Surrogate-model predictions

We ran ML-predicted hybrid DFT (HSE06) on the gallium-potassium pair (Ga_Si–K_i) in β-silicon nitride [P63/m, hexagonal] and found that its Eb for EF at the CBM (positive means attraction) is 0.06 eV.
We ran ML-predicted hybrid DFT (HSE06) on carbon diffusing interstitially in bixbyite indium oxide [Ia-3, cubic] (q = +4) and found that its migration barrier is 1.74 eV.
When the gallium-yttrium pair (Ga_O–Y_La) in A-type lanthanum oxide is calculated with estimated hybrid DFT (HSE06) (remark: shallow levels aren't counted), the acceptor ionization energy (−1/0) is 3.24 eV.
We ran ML-hybrid DFT (HSE06) on Hf migration by the vacancy mechanism in Ge [Fd-3m] (diamond-cubic, on Ge's site, paired with a vacancy of Ge, charge 0) and found that its migration barrier is 1.89 eV.
When Sn on Ge's site next to interstitial Cu in zinc-blende SiGe [F-43m] (an ordered alloy) is calculated with surrogate hybrid DFT (HSE06) (remark: shallow levels aren't counted), the (−1/+1) CTL above the VBM is 1 eV.
When the chlorine-hydrogen pair (Cl_N–H_i) in AlN (aluminum nitride) is calculated with estimated hybrid DFT (HSE06) (remark: shallow levels aren't counted), the (−1/+1) CTL above the VBM is 5.39 eV.
We ran ML-hybrid DFT (HSE06) on the copper-nickel pair (Cu_i–Ni_i) in ceria (CeO2) [Fm-3m, cubic] (remark: shallow levels aren't counted) and found that its (+3/+4) CTL above the VBM is 1.43 eV.
When the beryllium-lutetium pair (Be_In–Lu_Zn) in InGaZnO4 (IGZO) [P2/m, monoclinic] (ordered alloy phase) is calculated with estimated hybrid DFT (HSE06), the Eb for Be_In (q = 0) + Lu_Zn (q = +1) → (Be_In–Lu_Zn) (q = +1) (positive means attraction) is 0.35 eV.
We ran ML-estimated hybrid DFT (HSE06) on the tantalum-hydrogen pair (Ta_Al–H_i) in α-alumina [R-3c, rhombohedral] (remark: shallow levels aren't counted) and found that its (0/+1) CTL above the VBM is 5.14 eV.
When antimony diffusing interstitially in α-quartz germanium dioxide [P3121, trigonal] (q = +1) is calculated with surrogate DFT (r2SCAN), the migration barrier is 0.85 eV.
We ran ML-estimated hybrid DFT (HSE06) on the germanium-strontium pair (Ge_Ga–Sr_Ga) in β-gallium oxide [C2/m, monoclinic] and found that its Eb for neutral pair from neutral constituents (positive means attraction) is 3.79 eV.
When the carbon-lithium pair (C_i–Li_i) in cubic diamond (carbon) is calculated with ML-predicted hybrid DFT (HSE06), the Eb for EF at midgap (positive means attraction) is 2.63 eV.